{"formula": "GeAs4Te4", "sg": "P-3m1", "xc": "ML-r²SCAN+D4", "mean atomic volume [Å³/atom]": 26.4}